Surrogate-model predictions

Compound & Theory & Remark & Result \\
\hline
cubic ZrRu (110)/hexagonal AlN (10$\bar{1}$0) interface & ML-estimated r2SCAN+rVV10 & this method failed a lab check: work of separation & separation work 2.6 J/m2 \\
P-4m2 CdZnTe2(001) [zincblende (100)] on F-43m CdSe(110) & ML-estimated r2SCAN+rVV10 & - & separation work 0.4 J/m2 \\
Fm-3m PtSn2(110) on P42/mnm V8N(110) & ML-estimated r2SCAN+rVV10 & - & separation work 3.2 J/m2 \\
monoclinic tungsten trioxide-structured WO$_3$ (010)/Mo (110) interface & ML-estimated r2SCAN+rVV10 & this method failed a lab check: a work of adhesion's change between two substrates & ideal work of separation (W$_{sep}$) 1.9 J/m2 \\
orthorhombic Ru$_5$Si$_3$ (110)/hexagonal Co (10$\bar{1}$0) interface & ML-estimated r2SCAN+rVV10 & - & separation work 4.5 J/m2 \\
tetragonal WSi$_2$ (110)/scheelite-type SrZnF$_4$ (001) interface & ML-estimated r2SCAN+rVV10 & this method failed a lab check: work of separation & separation work 1.1 J/m2 \\
Pm-3m NdZn(111) on Cmc21 Ag5SbS4(010) & ML-estimated r2SCAN+rVV10 & this method failed a lab check: work of separation & separation work 2.4 J/m2 \\
cubic NiAl (111)/cubic LaSn$_3$ (100) interface & ML-estimated r2SCAN+rVV10 & - & separation work 2.7 J/m2 \\